ML-r²SCAN+rVV10 gives SiBaOxNy glass (Si:Ba = 56:44, O:N = 88:12) (remark: a learned potential made the glass) a formation energy of -2.94 eV/atom.